- La$_{0.5}$Bi$_{0.5}$Al$_{0.75}$In$_{0.25}$O$_{3}$/YScO$_{3}$ heterojunction, coherently strained to (001)-oriented AgNbO$_{3}$: an ML model of a dielectric-dependent hybrid+SOC (remark: this method failed a lab check) hole barrier from the first layer into the second 0.2 eV
- Sr$_{x}$Ca$_{1-x}$TiO$_{3}$ (x = 0.5)/BaSnO$_{3}$ heterojunction, coherently strained to (001)-oriented PrScO$_{3}$: an ML model of a dielectric-dependent hybrid+SOC (remark: this method failed a lab check) hole barrier from the first layer into the second 0.9 eV
- β-In0.5Ga1.5O3/β-Al0.25In0.5Ga1.25O3 on β-Ga2O3(−201): an ML model of a dielectric-dependent hybrid+SOC (remark: this method failed a lab check) hole barrier from the first layer into the second -0.1 eV
- Sr$_{x}$Pb$_{1-x}$SnO$_{3}$ (x = 0.5)/LaScO$_{3}$ heterojunction, coherently strained to (001)-oriented BaZr$_{0.75}$Ti$_{0.25}$O$_{3}$: an ML model of a dielectric-dependent hybrid+SOC (remark: this method failed a lab check) hole barrier from the first layer into the second 0.3 eV
- SrZr0.25Ge0.75O3/CaGeO3 on NdScO3(001): an ML model of a dielectric-dependent hybrid+SOC (remark: this method failed a lab check) hole barrier from the first layer into the second 0.1 eV
- K$_{x}$Na$_{1-x}$TaO$_{3}$ (x = 0.5)/KTaO$_{3}$ heterojunction, coherently strained to (001)-oriented BaTiO$_{3}$: an ML model of a dielectric-dependent hybrid+SOC (remark: this method failed a lab check) hole barrier from the first layer into the second 0.0 eV
- β-(In$_{x}$Ga$_{1-x}$)$_{2}$O$_{3}$ (x = 0.25)/β-Al$_{1.25}$In$_{0.5}$Ga$_{0.25}$O$_{3}$ heterojunction, coherently strained to (010)-oriented β-Al$_{0.25}$Ga$_{1.75}$O$_{3}$: an ML model of a dielectric-dependent hybrid+SOC (remark: this method failed a lab check) hole barrier from the first layer into the second 0.2 eV
- SrSnO$_{3}$/Ba$_{0.5}$Pb$_{0.5}$Hf$_{0.75}$Sn$_{0.25}$O$_{3}$ heterojunction, coherently strained to (001)-oriented LaInO$_{3}$: an ML model of a dielectric-dependent hybrid+SOC (remark: this method failed a lab check) hole barrier from the first layer into the second -0.8 eV
- La$_{x}$Bi$_{1-x}$ScO$_{3}$ (x = 0.5)/La$_{x}$Y$_{1-x}$LuO$_{3}$ (x = 0.5) heterojunction, coherently strained to (001)-oriented La$_{0.5}$Bi$_{0.5}$ScO$_{3}$: an ML model of a dielectric-dependent hybrid+SOC (remark: this method failed a lab check) hole barrier from the first layer into the second 0.2 eV
- YLuO$_{3}$/BiScO$_{3}$ heterojunction, coherently strained to (001)-oriented PbZr$_{0.75}$Sn$_{0.25}$O$_{3}$: an ML model of a dielectric-dependent hybrid+SOC (remark: this method failed a lab check) hole barrier from the first layer into the second -0.3 eV
- SrSnO$_{3}$/SrZr$_{x}$Hf$_{1-x}$O$_{3}$ (x = 0.5) heterojunction, coherently strained to (001)-oriented SrTiO$_{3}$: an ML model of a dielectric-dependent hybrid+SOC (remark: this method failed a lab check) hole barrier from the first layer into the second -0.3 eV
- YInO$_{3}$/Y$_{0.5}$Bi$_{0.5}$Ga$_{0.75}$Lu$_{0.25}$O$_{3}$ heterojunction, coherently strained to (001)-oriented Sr$_{0.5}$Pb$_{0.5}$Zr$_{0.25}$Sn$_{0.75}$O$_{3}$: an ML model of a dielectric-dependent hybrid+SOC (remark: this method failed a lab check) hole barrier from the first layer into the second -0.7 eV
- SrSnO3/SrZr0.75Sn0.25O3 on Sr0.5Ca0.5ZrO3(001): an ML model of a dielectric-dependent hybrid+SOC (remark: this method failed a lab check) hole barrier from the first layer into the second -0.1 eV
- β-Al$_{x}$In$_{1-x}$GaO$_{3}$ (x = 0.75)/β-(In$_{x}$Ga$_{1-x}$)$_{2}$O$_{3}$ (x = 0.25) heterojunction, coherently strained to ($\bar{2}$01)-oriented β-AlGaO$_{3}$: an ML model of a dielectric-dependent hybrid+SOC (remark: this method failed a lab check) hole barrier from the first layer into the second -0.3 eV
- BaZr$_{x}$Ti$_{1-x}$O$_{3}$ (x = 0.25)/CaZrO$_{3}$ heterojunction, coherently strained to (001)-oriented Ba$_{0.5}$Sr$_{0.5}$Zr$_{0.75}$Sn$_{0.25}$O$_{3}$: an ML model of a dielectric-dependent hybrid+SOC (remark: this method failed a lab check) hole barrier from the first layer into the second 0.6 eV
- β-AlIn$_{x}$Ga$_{1-x}$O$_{3}$ (x = 0.5)/β-(Al$_{x}$Ga$_{1-x}$)$_{2}$O$_{3}$ (x = 0.375) heterojunction, coherently strained to (010)-oriented β-AlIn$_{0.25}$Ga$_{0.75}$O$_{3}$: an ML model of a dielectric-dependent hybrid+SOC (remark: this method failed a lab check) hole barrier from the first layer into the second -0.1 eV
- Ba0.5Sr0.5HfO3/Ba0.5Ca0.5TiO3 on BaTiO3(001): an ML model of a dielectric-dependent hybrid+SOC (remark: this method failed a lab check) hole barrier from the first layer into the second -0.7 eV
- YLuO3/NaSbO3 on CaZr0.75Ti0.25O3(001): an ML model of a dielectric-dependent hybrid+SOC (remark: this method failed a lab check) hole barrier from the first layer into the second 1.1 eV
- KNb0.5Sb0.5O3/SrSn0.75Ti0.25O3 on SrZrO3(001): an ML model of a dielectric-dependent hybrid+SOC (remark: this method failed a lab check) hole barrier from the first layer into the second 0.2 eV
- BaZrO$_{3}$/CaHfO$_{3}$ heterojunction, coherently strained to (001)-oriented BaSn$_{0.75}$Ge$_{0.25}$O$_{3}$: an ML model of a dielectric-dependent hybrid+SOC (remark: this method failed a lab check) hole barrier from the first layer into the second 0.0 eV
- Sr$_{x}$Pb$_{1-x}$HfO$_{3}$ (x = 0.5)/AgTaO$_{3}$ heterojunction, coherently strained to (001)-oriented PrScO$_{3}$: an ML model of a dielectric-dependent hybrid+SOC (remark: this method failed a lab check) hole barrier from the first layer into the second 0.3 eV
- β-(In$_{x}$Ga$_{1-x}$)$_{2}$O$_{3}$ (x = 0.25)/β-(In$_{x}$Ga$_{1-x}$)$_{2}$O$_{3}$ (x = 0.125) heterojunction, coherently strained to ($\bar{2}$01)-oriented β-Ga$_{2}$O$_{3}$: an ML model of a dielectric-dependent hybrid+SOC (remark: this method failed a lab check) hole barrier from the first layer into the second 0.2 eV
- SrZr0.5Sn0.5O3/PbSnO3 on LaGaO3(001): an ML model of a dielectric-dependent hybrid+SOC (remark: this method failed a lab check) hole barrier from the first layer into the second -1.2 eV
- PbTi$_{x}$Ge$_{1-x}$O$_{3}$ (x = 0.25)/CaSnO$_{3}$ heterojunction, coherently strained to (001)-oriented LaAl$_{0.75}$Sc$_{0.25}$O$_{3}$: an ML model of a dielectric-dependent hybrid+SOC (remark: this method failed a lab check) hole barrier from the first layer into the second 1.7 eV